Surrogate-model predictions

- bixbyite yttrium oxide, P–Ba defect pair (PY–BaY): estimated DFT-HSE06 (remark: shallow levels aren't counted) E(2+/+) - E_VBM 0.63 eV
- wurtzite AlN (space group P63mc), Ca on Al's site next to Sc on Al's site: estimated DFT-HSE06 (remark: shallow levels aren't counted) E(0/−) - E_VBM 1.08 eV
- hexagonal lanthanum oxide, Li–F defect pair (LiLa–FO): surrogate DFT-HSE06 (remark: shallow levels aren't counted) E(−/3−) - E_VBM 5.21 eV
- Si (silicon), O–B defect pair (OSi–BSi): ML-DFT-HSE06 (remark: shallow levels aren't counted) E(+/0) - E_VBM 0.62 eV
- wurtzite BeO (space group P63mc), Hf on Be's site next to Si on O's site: ML-DFT-HSE06 (remark: shallow levels aren't counted) E(2+/+) - E_VBM 3.17 eV
- Ge (germanium), In–Al defect pair (InGe–AlGe): ML-predicted DFT-HSE06 (remark: shallow levels aren't counted) E(−/2−) - E_VBM 0.37 eV
- β-silicon nitride, vacancy–In defect pair (VN–InSi): ML-DFT-HSE06 (remark: shallow levels aren't counted) E(−/2−) - E_VBM 3.91 eV
- c-indium oxide, O–Mg defect pair (O(i)–Mg(In)): estimated DFT-HSE06 (remark: shallow levels aren't counted) E(0/−) - E_VBM 1.71 eV
- monoclinic zirconia (space group P21/c, no. 14), Sr–Sn defect pair (SrZr–SnZr): ML-predicted DFT-HSE06 (remark: shallow levels aren't counted) E(2−/4−) - E_VBM 4.57 eV
- α-Al2O3 (space group R-3c), Be on Al's site next to Cl on O's site: ML-DFT-HSE06 (remark: shallow levels aren't counted) E(2+/+) - E_VBM 0.79 eV
- α-quartz germanium dioxide, Sr–F defect pair (SrGe–FO): ML-estimated DFT-HSE06 (remark: shallow levels aren't counted) E(0/−) - E_VBM 2.03 eV
- GaN (gallium nitride), N–Sc defect pair (N(i)–Sc(Ga)): estimated DFT-HSE06 (remark: shallow levels aren't counted) E(0/−) - E_VBM 2.44 eV
- β-gallium oxide, Re–Mg defect pair (ReGa–MgGa): ML-DFT-HSE06 (remark: shallow levels aren't counted) E(0/−) - E_VBM 4.02 eV
- InGaZnO4 (IGZO) (space group P2/m, no. 10), Zr–Be defect pair (ZrZn–BeGa), modeled as an ordered alloy: ML-predicted DFT-HSE06 (remark: shallow levels aren't counted) E(2+/+) - E_VBM 0.07 eV
- tetragonal SrTiO3 (space group I4/mcm), vacancy of Sr next to interstitial K: ML-DFT-HSE06 (remark: shallow levels aren't counted) E(+/−) - E_VBM 0.66 eV
- 4H-silicon carbide (space group P63mc, no. 186), Co–C defect pair (Co(i)–C(i)): surrogate DFT-HSE06 (remark: shallow levels aren't counted) E(0/−) - E_VBM 2.35 eV
- monoclinic hafnium oxide, Si–Mg defect pair (SiO–MgHf): ML-estimated DFT-HSE06 (remark: shallow levels aren't counted) E(2−/3−) - E_VBM 4.1 eV
- zinc-blende GaAs (space group F-43m), As on Ga's site next to Ti on Ga's site: ML-predicted DFT-HSE06 (remark: shallow levels aren't counted) E(2+/+) - E_VBM 0.35 eV
- 2H-tungsten diselenide, Cr–Zn defect pair (Cr(i)–Zn(W)): surrogate DFT-HSE06 (remark: shallow levels aren't counted) E(0/−) - E_VBM 0.68 eV
- alpha-quartz SiO2 (space group P3221), Al on Si's site next to interstitial H: ML-estimated DFT-HSE06 (remark: shallow levels aren't counted) E(+/0) - E_VBM 0.15 eV
- zinc-blende InP (space group F-43m), Si on In's site next to Ta on In's site: ML-DFT-HSE06 (remark: shallow levels aren't counted) E(3+/2+) - E_VBM 0.7 eV
- 2H-tungsten disulfide (space group P63/mmc, no. 194), Ti–Si defect pair (TiW–SiW): ML-estimated DFT-HSE06 (remark: shallow levels aren't counted) E(−/2−) - E_VBM 0.66 eV
- ordered Hf0.5Zr0.5O2 (space group Pc, no. 7), N–As defect pair (NO–AsZr), modeled as an ordered alloy: ML-DFT-HSE06 (remark: shallow levels aren't counted) E(2+/0) - E_VBM 1.82 eV
- ZrSiO4 (space group I41/amd), I on O's site next to Sr on Si's site: ML-DFT-HSE06 (remark: shallow levels aren't counted) E(3+/2+) - E_VBM 0.52 eV